# Learned estimates of DFT results

| Crystal | Method | Result |
|---|---|---|
| ZrSiSe/monolayer BiOCl | ML-r2SCAN+rVV10 | unrelaxed W_sep 0.22 J/m² |
| Cu in the Ti matrix (T = 500 K) | ML-r2SCAN | grain boundary segregation free energy -0.40 eV |